Estimates, from a fitted model

For each compound: ML-estimated in-plane lattice constant [Å]; ML-estimated volume per atom V₀ [Å³/atom]; ML-estimated enthalpy of formation from the elements [eV/atom]; ML-estimated thermal conductivity [W/(m K)]; ML-estimated bulk modulus [gigapascals]
I4/mmm PrI2Pb2 is 4.868 37.0 -1.0 6.5 24
YFe3Hg2O8 (No. 224) is 6.34 12.44 -1.8 2.94 150
Rb5HPt3 (No. 140) is 8.59 30.7 -0.13 1.04 22
F-43m AuZnSb is 6.286 20.8 -0.17 23.3 80
Pr(SnCu)2 (No. 139) is 4.374 20.7 -0.49 30.5 80
LiIn2AgS4 (No. 122) is 5.821 23.3 -0.8 1.95 47
Mo0.64Ta0.36Se2 (No. 194) is 3.301 20.6 -0.8 8.9 48
NdCo0.97Ni0.03GeH (No. 129) is 4.124 15.49 -0.67 8.2 100
Nd2MoO5 (No. 85) is 7.87 14.02 -3.1 3.02 140
Sr3MnCoO6 (No. 167) is 9.84 13.07 -2.5 1.62 130
Lu2SnGe2 (No. 127) is 6.59 21.5 -0.71 13.6 79
Sr0.84La0.16VO3 (No. 221) is 4.573 11.63 -3.0 7.0 170
AgAs0.85Sb0.15S2 (No. 225) is 7.63 21.5 -0.18 0.367 29
YMn6Sn1.74Ge4.26 (No. 191) is 5.084 15.95 -0.30 5.8 90
PrNiP (No. 109) is 4.013 18.49 -1.2 9.4 110
Ba3SmInSe6 (No. 167) is 12.70 29.8 -1.9 0.54 41
CaHo0.0741Co1.1609Ir0.665As2 (No. 139) is 4.069 17.40 -0.69 11.4 76
Fm-3m Ga0.02Tm0.98As is 5.940 23.4 -1.6 4.75 90
Ir0.348Os0.232Rh0.36Se2 (No. 205) is 6.86 18.51 -0.45 3.04 130
TbTeSi (No. 186) is 4.236 25.7 -1.1 4.72 50
Fd-3m CuCr0.25Ti1.75Se4 is 11.13 20.5 -1.0 1.11 80
I-42d Nb2NiOsSn2 is 6.297 18.55 -0.33 5.4 160
Mg1.52CaZn0.48N2 (No. 164) is 3.669 13.14 -0.9 5.2 110
Zr1.9Sn2.1 (No. 223) is 6.040 22.4 -0.66 11.4 100
La0.56Ba0.44TiO3 (No. 221) is 3.852 12.56 -3.5 7.3 150
P63/mmc DyAl3C3 is 3.448 12.47 -0.49 9.7 160
NaNi2Se2 (No. 139) is 3.868 18.25 -0.55 4.91 47
I4/mcm Ta3SiO is 6.65 14.25 -1.1 15.7 250
P42/m PtCN2O is 6.95 14.01 -0.01 13.5 38
Cr2S (No. 194) is 3.616 13.20 -0.50 6.3 110
K3AlF7 (No. 127) is 7.83 15.17 -3.2 1.79 35
CeScS2O (No. 129) is 4.417 18.89 -2.9 1.95 100